Surrogate-model predictions

[ML-estimated r2SCAN+rVV10] film of hexagonal Co(0001) on cubic HfB12(111): work of separation = 5.6 J/m²
[ML-estimated r2SCAN+rVV10] film of tetragonal ThCl4(001) on tetragonal BiOBr(001): work of separation = 0.3 J/m²
[ML-estimated r2SCAN+rVV10] film of hexagonal HfB2(11-20) on tetragonal YSi2(001): work of separation = 2.9 J/m²
[ML-estimated r2SCAN+rVV10] film of orthorhombic Ru5Si3(100) on orthorhombic ZrSi(111): work of separation = 3.9 J/m²
[ML-estimated r2SCAN+rVV10] Sr(111) on ZrC(001) (rock salt structure) (remark: this method has passed no lab check, and failed one on pairs that react): work of separation = 1.2 J/m²
[ML-estimated r2SCAN+rVV10] film of orthorhombic GdScO3(100) on orthorhombic CaSnO3(001): work of separation = 3 J/m²
[ML-estimated r2SCAN+rVV10] film of cubic CaTe(100) on trigonal MgCl2(0001): work of separation = 0.2 J/m²
[ML-estimated r2SCAN+rVV10] film of cubic Pd(110) on monoclinic LaTaO4(001) (remark: this method failed a lab check: work of separation): work of separation = 1.4 J/m²
[ML-estimated r2SCAN+rVV10] film of tetragonal Nb5Si3(110) on cubic Rb2Se(111) (remark: this method failed a lab check: work of separation): work of separation = 0.8 J/m²
[ML-estimated r2SCAN+rVV10] film of rhombohedral MgAl2Se4(0001) on cubic Mg2Si(111): work of separation = 0.3 J/m²
[ML-estimated r2SCAN+rVV10] film of hexagonal La(0001) on tetragonal TaP(103): work of separation = 2.9 J/m²
[ML-estimated r2SCAN+rVV10] film of tetragonal Cu2HgGeS4(001) on cubic GaAs(100): work of separation = 1.1 J/m²
[ML-estimated r2SCAN+rVV10] film of monoclinic NbSe3(001) on cubic PbTiO3(110) (remark: this method failed a lab check: work of separation): work of separation = 0.6 J/m²
[ML-estimated r2SCAN+rVV10] film of hexagonal AlB2(0001) on orthorhombic Ti3B4(001): work of separation = 4 J/m²
[ML-estimated r2SCAN+rVV10] film of tetragonal MoSi2(001) on tetragonal HfSiO4(110) (remark: this method failed a lab check: work of separation): work of separation = 1.1 J/m²
[ML-estimated r2SCAN+rVV10] film of cubic Pt(111) on tetragonal Hf2Ge(112): work of separation = 5.9 J/m²